A fitted model's guesses (not simulated directly):

According to ML-r2SCAN+U, CaF₄Zn (Cmmm) has a universal anisotropy index A^U of 5.5.

According to ML-r²SCAN, CeF₆Sc (R3̄) has a universal anisotropy index A^U of 6.5.

According to ML-r²SCAN, B₃C₄Y₄ (P1̄) has a universal anisotropy index A^U of 2.28.

According to ML-r²SCAN, AlHf₂MoN₂Zr₂ (I4mm) has a universal anisotropy index A^U of 0.237.

At the ML-r²SCAN level, FeIr₂Nb (P4/mmm) shows a universal anisotropy index A^U of 0.59.

According to ML-r2SCAN+rVV10, ordered GaSb₀.₂₅P₀.₇₅ (P4̄3m) has a universal anisotropy index A^U of 0.44.

At the ML-r²SCAN level, Hg3OCl4 (P213) shows a universal anisotropy index A^U of 0.255.

According to ML-r²SCAN, lithium metastannate (P3₁12) has a universal anisotropy index A^U of 0.69.

At the ML-r²SCAN level, Co₂GeZr (Fm3̄m) shows a universal anisotropy index A^U of 0.279.

At the ML-r²SCAN level, Ge₄ScSr₂ (Immm) shows a universal anisotropy index A^U of 0.47.

According to ML-r²SCAN, Ce₂S₆Zn (P3̄1m) has a universal anisotropy index A^U of 2.52.

According to ML-r²SCAN, Sb₄VW (Cm) has a universal anisotropy index A^U of 0.33.

At the ML-r²SCAN level, CaCdPd (P3m1) shows a universal anisotropy index A^U of 0.65.

According to ML-r²SCAN, BiNbY (P4/nmm) has a universal anisotropy index A^U of 3.0.

At the ML-r²SCAN level, GaPd₄Sr₂Zn₃ (P4̄m2) shows a universal anisotropy index A^U of 1.00.

At the ML-r2SCAN+rVV10 level, CdGeSn₂Te₄ (P2/m) shows a universal anisotropy index A^U of 2.01.

According to ML-r²SCAN, Ga₁₁Mn₄ (Immm) has a universal anisotropy index A^U of 0.33.

At the ML-r²SCAN level, GaMg₅Se₈ (F4̄3m) shows a universal anisotropy index A^U of 0.90.

According to ML-r²SCAN, In₃SiTi₄Y₂ (P4̄m2) has a universal anisotropy index A^U of 1.53.

At the ML-r²SCAN level, CaGaRhTi (I4̄m2) shows a universal anisotropy index A^U of 1.56.

At the ML-r²SCAN level, GaHf₂Pd₃ (P4mm) shows a universal anisotropy index A^U of 2.15.

According to ML-r²SCAN, GePdY₂ (Amm2) has a universal anisotropy index A^U of 0.59.

At the ML-r²SCAN level, S₂Sc₃Si (C2/m) shows a universal anisotropy index A^U of 0.42.

According to ML-r²SCAN, La3Mg3Sc6Mn3Ge8 (I-4m2) has a universal anisotropy index A^U of 0.181.

According to ML-r²SCAN, Cu₇Sb₂Te₂ (P4mm) has a universal anisotropy index A^U of 0.89.

According to ML-r²SCAN, Fe₄Hf₃PSb₃Ta₄ (P4̄) has a universal anisotropy index A^U of 0.063.

At the ML-r²SCAN level, Ir₆MnZr₅ (Immm) shows a universal anisotropy index A^U of 0.49.

According to ML-r²SCAN, Y2NiGe6 (Amm2) has a universal anisotropy index A^U of 0.160.

According to ML-r2SCAN+rVV10, CsGdSe₂ (R3̄m) has a universal anisotropy index A^U of 0.62.

According to ML-r2SCAN+rVV10, tellurium disulfide (P1) has a universal anisotropy index A^U of 4.8.

At the ML-r²SCAN level, C₂SmTi (Amm2) shows a universal anisotropy index A^U of 0.34.

According to ML-r2SCAN+U, BiCrNi₂O₆ (Cmcm) has a universal anisotropy index A^U of 0.80.